None of the values below was calculated or measured; each is a machine-learned estimate of what the named method would yield. Some random noise has been added.

For a system consisting of a single CV defect in Ge (Fd-3m) with a single Ta interstitial attached (remark: all defects neutral), the ML-estimated HSE06 interstitial trapping energy is about 4.8 eV.
In this work, the pair binding energy for the Sr-on-Si substitution and one Sn atom in place of a host Ge atom side by side in SiGe, ordered as zinc blende (the real alloy is random) (remark: all defects neutral) at the ML-estimated HSE06 level is 0.5 eV.
ML-estimated HSE06 predicts the neutral-state binding energy for SiGe (F-43m) with the Li-on-Ge substitution sitting right next to P at a site normally held by Ge to be about 1.26 eV.
ML-estimated r2SCAN+rVV10 predicts the film-substrate work of separation (including relaxation, with the impurity remaining on the surface where it is more stable) for RuAl(110) deposited over an amount of P equivalent to 0.90 ML on Sr-ended SrHfO3(101) (orthorhombic perovskite structure) (remark: this method failed a lab check: a work of adhesion's change between two substrates) to be 1.0 J/m2.
For one Mo atom in an interstitial position immediately neighbouring an extra Pt atom between lattice sites in cuprite Cu2O, the binding energy (drop in energy from two distant neutral defects to one neutral pair) at the ML-estimated HSE06 level of theory is about 2.93 eV.
Result for an extra F atom between lattice sites and the Sb-on-Ge substitution in adjacent positions in the rutile GeO2 lattice, ML-estimated HSE06 level, pair dissociation energy (energy needed to split the neutral pair into isolated neutral defects): 3.44 eV.
